Predictions of a model fitted to DFT for possibly hypothetical materials (not calculations):

When ErGa2 on In2AsP(110) is calculated with ML-r2SCAN with HSE06 band edges (remark: this method failed a lab check; 4f levels left out), the φ_Bn is -0.20 eV.

When the Ti₃Pd₅/AlN(0001̄) interface is calculated with ML-r2SCAN with HSE06 band edges (remark: this method failed a lab check), the φ_Bn is 2.46 eV.

We ran ML-r2SCAN with HSE06 band edges on the CaMg₂/Cd₂SeTe(001) interface (remark: this method failed a lab check) and found that its φ_Bn is -0.41 eV.

When the TiRu/β-Ga₂O₃(100) interface is calculated with ML-r2SCAN with HSE06 band edges (remark: this method failed a lab check), the φ_Bn is 0.16 eV.